ML-r²SCAN predicts that Sc₄VCu₃ (No. 123) has a shear modulus of 41.1 GPa.
ML-HSE06 with spin–orbit coupling gives In0.375Al0.625As/Al0.75Ga0.25As0.25Sb0.75 on GaAs(001) (remark: this method failed a lab check) a hole barrier from the first layer into the second of -0.83 eV.
ML-r²SCAN gives the (20-1) surface plane of Li₂Co₄SbAs (No. 12) a work function of 3.26 eV.
ML-r²SCAN gives Ca₄IrAu (No. 15) a shear modulus of 14.9 GPa.